| Formula | Symmetry | System | Theory | Energy cost of swapping two nearby atoms [eV] |
|---|---|---|---|---|
| hexagonal PtZr4B6 | P-6m2, No. 187 | B–Pt antisite pair, charge: 0 | ML-DFT (r2SCAN) | 2.23 |
| PmTi2In | Cmcm | Pm and Ti on each other's sites, charge: 0 | ML-DFT (r2SCAN) | 1.49 |
| monoclinic V2ZnO4 | P21/c, No. 14 | Zn–V antisite pair, charge: 0 | ML-r2SCAN+U | 1.08 |
| cubic PdCu3S4 | P-43m, No. 215 | Cu–Pd antisite pair, charge: 0 | ML-DFT (r2SCAN) | 0.18 |
| cubic Mo9Mn5Ta6 | Pm-3n, No. 223 | Mo–Mn antisite pair, charge: 0 | ML-DFT (r2SCAN) | 0.09 |
| Y3Cu3SbSe5 | I4mm | Sb and Y on each other's sites, charge: 0 | ML-r2SCAN+rVV10 | 2.20 |
| Sr12HfZr2Ti9O36 | C2/m | Ti and Zr on each other's sites, charge: 0 | ML-DFT (r2SCAN) | -0.11 |
| tetragonal K3SiF7 | P4/mbm, No. 127 | F–Si antisite pair, charge: 0 | ML-DFT (r2SCAN) | 7.92 |
| tetragonal Pd2AgGa | P4/nmm, No. 129 | Ag–Pd antisite pair, charge: 0 | ML-DFT (r2SCAN) | 0.17 |
| Mn4Al3Si | I4/mmm | Mn and Si on each other's sites, charge: 0 | ML-DFT (r2SCAN) | 1.00 |
| tetragonal AlFeMo | I4mm, No. 107 | Al–Mo antisite pair, charge: 0 | ML-DFT (r2SCAN) | 0.80 |
| tetragonal Zn8Fe17Mg | P4/m, No. 83 | Mg–Fe antisite pair, charge: 0 | ML-DFT (r2SCAN) | 0.14 |
| hexagonal AuPt | P-6m2, No. 187 | Au–Pt antisite pair, charge: 0 | ML-DFT (r2SCAN) | 0.12 |
| trigonal Mo2LuCsO8 | P-3m1, No. 164 | Mo–Lu antisite pair, charge: 0 | ML-DFT (r2SCAN) | 4.07 |
| rhombohedral Rh3Ru2Zn2Mg7O18 | R3m, No. 160 | Mg–Zn antisite pair, charge: 0 | ML-DFT (r2SCAN) | -0.22 |
| monoclinic SnCu3P7 | P21/m, No. 11 | Cu–Sn antisite pair, charge: 0 | ML-DFT (r2SCAN) | 1.65 |